Crystal; Symmetry; System; Theory; Remark; Result
Co3V; P63/mmc; -; ML-PBEsol; -; net magnetization 0.00 μ_B/atom
orthorhombic OSe; Cmcm; -; ML-r2SCAN+rVV10; -; bulk resistivity times mean free path along the axis where the product is largest 239 ×10⁻¹⁶ Ω m²
tetragonal MoVTa6; I4/mmm; -; ML-r2SCAN; -; Fermi-level density of states 0.9 per eV per atom
rhombohedral Y5La3S8; R-3m; -; ML-r2SCAN; -; imaginary part of the interband dielectric function at 3 eV 1.5
triclinic VTa4CaO12; P1; -; ML-r2SCAN+U; -; vibrational contribution to the free energy at 298 K 41 meV per atom
trigonal Sn3CaTe4; P-3m1; -; ML-r2SCAN+rVV10; -; V/N 33 A^3/atom
SnPoBiTe; P-3m1; -; ML-r2SCAN+rVV10; -; atomization energy per atom with SOC 2.4 eV atom⁻¹
cubic HgBe3Mg4Te8; P213; -; ML-HSE06; -; below-bandgap Fresnel reflectance 0.19
tetragonal TiAl (101)/rhombohedral RbErS2 (0001) Schottky contact, fit 2; -; -; ML-r2SCAN+rVV10 with HSE06 band edges; "this method failed a lab check; 4f levels left out"; barrier height ΦBp 0.2 eV
monoclinic MnCaRb2O4; P21/m; (10-1) surface; ML-r2SCAN+U; -; occupied surface-state energy relative to the VBM 0.22 eV
orthorhombic Ge8H8Cl2O4Zn; Ccce; -; ML-r2SCAN+rVV10; -; elastic constant C33 30 GPa
BaGdNi4Si4; P4/mmm; -; ML-r2SCAN; -; predicted Eg (with SOC) 0.0 eV
Ag3SiAs7; P21/m; -; ML-r2SCAN; -; dimensionless Fröhlich hole–phonon coupling constant 0.10
tetragonal CuAlS2 (110)/antifluorite Na2O (110) heterojunction; -; -; ML-r2SCAN+rVV10 with HSE06 band edges; -; ΔEc (CuAlS2 relative to Na2O) 1.2 eV
rhombohedral SnCr3S8; R-3m; -; ML-r2SCAN; -; density of states at the Fermi energy 0.58 per eV per atom
monoclinic TiCdGeO5; C2; -; ML-r2SCAN; -; dimensionless Fröhlich hole–phonon coupling constant 5